| Compound | Symmetry | Method | Interband ε2 (1 eV) |
|---|---|---|---|
| Mg10Zn5Ru9 | P2_1/m | ML-r²SCAN | 31.4 |